Sr₂Zn₃GeAs₂O₁₂ (P2₁/c) | ML-r2SCAN meta-GGA | hole Fröhlich parameter α_h: 7.0